{"compound": "AlBr5La4Rh3", "space_group": "Cmcm, No. 63", "method": "ML-r²SCAN+rVV10", "interband contribution to ε_2 at 1.5 eV": 5.69}
{"compound": "C11H12N2O3Te", "space_group": "P-1, No. 2", "method": "ML-r²SCAN+rVV10", "density of states effective mass for electrons [m_e]": 5.8}
{"compound": "Sc8Si", "space_group": "Fmm2, No. 42", "method": "ML-DFT (r2SCAN)", "ρλ [×10⁻¹⁶ Ω m²]": 35.7}
{"compound": "Ga9La3Ni8Pt2", "space_group": "I-4m2, No. 119", "method": "ML-DFT (r2SCAN)", "λ_dip (reflectance) [nm]": 509}
{"compound": "As4Au12Sb2Si6Zr9", "space_group": "Immm, No. 71", "method": "ML-DFT (r2SCAN)", "binding energy per atom relative to free atoms (SOC included) [eV per atom]": 4.78}
{"compound": "Ni4PdW", "space_group": "Pccn, No. 56", "method": "ML-DFT (r2SCAN)", "remark": "probably metallic, and in good metals electrons carry most of the heat", "minimum lattice thermal conductivity [W/m-K]": 1.22}
{"compound": "Au(111) on B-ended W2B(001) (CuAl2 structure)", "method": "ML-r²SCAN+rVV10", "metal–substrate distance [Å]": 1.77}
{"compound": "Ag10O13Si4", "space_group": "P-1, No. 2", "system": "substitutional strontium on the silver site (Sr_Ag)", "method": "ML-hybrid DFT (HSE06)", "remark": "further charges may be stable", "(+/0) charge transition level below the CBM [eV]": 0.07}
{"compound": "Cs2MnSe4Ti", "space_group": "Fddd, No. 70", "method": "ML-r²SCAN shifted to the HSE06 gap with spin–orbit coupling", "RI at 589 nm (along c)": 2.26}
{"compound": "Bi2Te3", "space_group": "Pnma", "system": "(001) surface, from the bulk band edges", "method": "ML-r²SCAN+rVV10", "electron affinity χ [eV]": 4.40}
{"compound": "Cs2Sr2RaO6", "space_group": "C2/m", "method": "ML-r²SCAN shifted to the HSE06 gap", "optical absorption edge at 10 μm⁻¹ (direct transitions only) [eV]": 4.97}
{"compound": "Cs3NbS4", "space_group": "Pnma", "method": "ML-r²SCAN+rVV10 and r²SCAN", "effective LO phonon energy ħω_LO [meV]": 17.1}
{"compound": "Ru(0001) on SnO2(110) (rutile structure)", "method": "ML-r²SCAN+rVV10", "remark": "this method failed a lab check", "work of adhesion W_ad (at most 2γ_metal) [J m-2]": 2.10}
{"compound": "ordered K0.875Rb0.125TbO2", "space_group": "Fdd2, No. 43", "method": "ML-DFT (r2SCAN)", "F_vib including zero-point energy at 50 K [meV per atom]": 46.0}
{"compound": "La13O24Y3", "space_group": "C2, No. 5", "method": "ML-r²SCAN and HSE06", "elastic constant C11 [GPa]": 188}
{"compound": "O9SSr3W", "space_group": "Ima2, No. 46", "method": "ML-DFT (r2SCAN)", "normal-incidence reflectance below the band gap": 0.080}
{"compound": "Cs9K6Li5Ag2As6At4", "space_group": "P-1", "method": "ML-hybrid DFT (HSE06)", "estimated lowest direct energy gap with spin–orbit effects [eV]": 1.58}
{"compound": "ZnSb3", "space_group": "P-3", "method": "ML-DFT (r2SCAN)", "ρλ [×10⁻¹⁶ Ω m²]": 47.2}
{"compound": "C2H3BrOS", "space_group": "Pnma, No. 62", "method": "ML-r²SCAN+rVV10", "m_e* along c [m_e]": 3.8}
{"compound": "As4Hg3K12P2", "space_group": "P63/mcm, No. 193", "method": "ML-r²SCAN+rVV10", "F_vib including zero-point energy at 298 K [meV per atom]": -61}
{"compound": "Al21Rh4", "space_group": "Cmce, No. 64", "method": "ML-DFT (r2SCAN)", "elastic constant C11 [GPa]": 217}
{"compound": "BaMn2PSb", "space_group": "Cmcm, No. 63", "system": "phosphorus monovacancy (V_P), at the chemical potential limit most favorable to the defect", "method": "ML-r²SCAN+rVV10 with HSE06 band edges", "remark": "further charges may be stable", "formation energy at the VBM for charge state +1 [eV]": 0.96}
{"compound": "ordered LaIn0.5Al1.5Au2", "space_group": "P-4m2, No. 115", "method": "ML-DFT (r2SCAN)", "D(E_F) [per eV per atom]": 0.527}
{"compound": "Co3Pd", "space_group": "P-6m2, No. 187", "method": "ML-DFT (r2SCAN)", "crystallographic density D_x [g/cm3]": 9.9}
{"compound": "AlGe4Y4", "space_group": "C2/m, No. 12", "method": "ML-DFT (r2SCAN)", "√⟨v_F²⟩ [×10⁵ m/s]": 3.95}
{"compound": "Ni2Ti2Zr", "space_group": "P4/mbm, No. 127", "method": "ML-DFT (r2SCAN)", "optical reflectivity R at 650 nm [%]": 59.3}
{"compound": "Al2Ba3Pt3", "space_group": "P63/mmc, No. 194", "method": "ML-r²SCAN+rVV10", "first (lowest) plasmon energy [eV]": 9.6}
{"compound": "Mn4Ni7Zn", "space_group": "P4mm, No. 99", "method": "ML-DFT (r2SCAN)", "N(E_F) [per eV per atom]": 0.481}
{"compound": "Fe8Pd12ScY", "space_group": "P-6m2, No. 187", "method": "ML-DFT (r2SCAN)", "crystallographic density D_x [g/cm3]": 9.4}
{"compound": "CrHf5KPd2Se12", "space_group": "P1, No. 1", "method": "ML-r²SCAN+rVV10", "D(E_F) [per eV per atom]": 0.210}
{"compound": "Au3SnSb3", "space_group": "R-3", "method": "ML-r²SCAN+rVV10", "interband contribution to ε_2 at 1 eV": 55.6}
{"compound": "Ga(IO3)3", "space_group": "P63", "method": "ML-DFT (r2SCAN)", "ZPVE [meV per atom]": 66.3}